Compound	Symmetry	Theory	Result
Cu₃Zn₂USe₆ (copper zinc uranium selenide)	C2/m	ML-r2SCAN meta-GGA	electron effective mass m* 5.1 mₑ
Ba₄RuSn₃O₁₂ (barium ruthenium tin oxide)	P1̄	ML-r2SCAN meta-GGA	ε(0) 23.6